Within ML-r2SCAN+rVV10, the Ga₄GeAs₂Se(101̄0) surface (P31m) is found to have a valence band maximum below the vacuum level of 5.12 eV. Within ML-r2SCAN+rVV10, the PbVIO₆(100) surface (Fmm2) is found to have a valence band maximum below the vacuum level of 7.06 eV. the Mg₃TeSe₂(114) surface (Immm) was studied in ML-r2SCAN+rVV10, where its valence band maximum below the vacuum level equals 5.16 eV. The (101) surface of Hf2GeO6 (Pnma) was studied in ML-r2SCAN+rVV10, where its valence band maximum below the vacuum level equals 6.94 eV. the M'-type TbTaO₄(010) surface was studied in ML-r2SCAN (remark: 4f levels left out), where its valence band maximum below the vacuum level equals 7.90 eV. Within ML-r2SCAN, the (110) surface of PaHfN3 (Cmcm) is found to have a valence band maximum below the vacuum level of 4.81 eV. The (110) surface of Mg3CdGe3As8 (I-42d) was studied in ML-r2SCAN+rVV10, where its valence band maximum below the vacuum level equals 5.11 eV. the La₂O₃(111) surface (Ia3̄) was studied in ML-r2SCAN, where its valence band maximum below the vacuum level equals 4.88 eV.